Machine-learning estimates, not calculations

Formula, Case, Theory, Remark, Transition level below conduction band (+3/+2) [eV]
orthorhombic Si2N2O, "extra, interstitial C atom next to interstitial H", estimated HSE06, shallow levels aren't counted, 6.42